Within ML-DFT (r2SCAN), BaCu (R-3m, No. 166) is found to have a ΔEf of 0.0 eV per atom.
SrHfO3/BaSnO3 on SrSn0.5Ti0.5O3(001) was studied in an ML model of a dielectric-dependent hybrid + SOC (remark: this method failed a lab check), where its valence-band edge of the first layer above that of the second layer equals 0.3 eV.
Within ML-r2SCAN+rVV10, the cubic CdSe (100)/LiO (10-12) interface (remark: this method failed a lab check) is found to have a separation work of 0.9 J/m².
Within ML-DFT (r2SCAN), amorphous (SiO2)0.78(TiO2)0.19(MgO)0.03 (remark: a learned potential made the glass) is found to have a form. energy of -2.9 eV per atom.
Within ML-r2SCAN+rVV10 with HSE06 band edges, the MgCO3 (10−14)–Mg (0001) interface is found to have an electron barrier height of 1.8 eV.
Within ML-r2SCAN+rVV10 with HSE06 band edges, the K-ended KMgF3 (001)–Al (111) interface is found to have an electron barrier height of 3.7 eV.
Within ML-hybrid DFT (HSE06), ZnGa2Te4 (I-4, No. 82) is found to have an electronic dielectric constant of 9.
CrCaS4 (P1, No. 1) was studied in ML-hybrid DFT (HSE06), where its estimated Eg equals 1.2 eV.
K3Na2Tl15Pd7Cl20 (P-1, No. 2) was studied in ML-G0W0 with spin-orbit coupling, where its estimated Eg equals 1.5 eV.
Within ML-r2SCAN+rVV10, Hg3Se2S(001) surface (C2, No. 5) is found to have a surface energy γ of 0.3 J/m².
Within ML-DFT (r2SCAN), VZnC(10-1) surface (P1, No. 1) is found to have a surface energy γ of 1.5 J/m².
Within ML-r2SCAN+rVV10, amorphous Mg0.42Al0.34Hf0.24O1.133N0.184 (remark: a learned potential made the glass) is found to have a Young's modulus (Y) of 143 GPa.
Within ML-r2SCAN+rVV10, K(110) on Nb2C(01−12) (anti-CdI2 structure) (remark: this method failed a lab check) is found to have an ideal work of separation (W_sep) of 0.9 J/m².
Within ML-DFT (r2SCAN), Hf6As2S (C2/m, No. 12) is found to have a bulk modulus B of 143 GPa.
Within ML-DFT (r2SCAN), Ca2Mg2Cd5P6 (P-31c, No. 163) is found to have a r2SCAN-BTE orientationally averaged lattice thermal conductivity at 300 K in the isotopically pure limit of 1.9 W/m-K.
HfThMo2O8 (Imm2, No. 44) was studied in ML-DFT (r2SCAN) (remark: without LO-TO splitting), where its highest phonon wavenumber at q = 0 (without LO–TO splitting) equals 753 cm-1.